| Compound | Symmetry | Method | Hole eff. mass [mₑ] |
|---|---|---|---|
| Fr2NaCe3Cl12 | P-1 | ML-r2SCAN+U+rVV10 | 48 |